Machine-learning estimates, not calculations

compound  space group  case  functional  result
zinc-blende SiC  -  nearest-neighbour configuration of a single Be atom replacing Si and Ge occupying one Si site  ML-predicted HSE06  binding energy (Fermi level at mid-gap) -0.03 eV
monoclinic HfO2  -  Sc on the Hf site paired with a Ta atom occupying a Hf site  surrogate HSE06  reaction energy gain for Sc_Hf(0) + Ta_Hf(+1) → Sc_Hf–Ta_Hf(+1) 0.07 eV
GeO2  -  W_Ge + V_Ge complex, q = -2, rutile  ML-r2SCAN  migration barrier 3.37 eV
wurtzite GaN  P63mc  Hf_Ga-F_i pair  ML-HSE06  binding energy (positive if they attract) (Hf_Ga(+1) + F_i(0) → Hf_Ga–F_i(+1)) 0.58 eV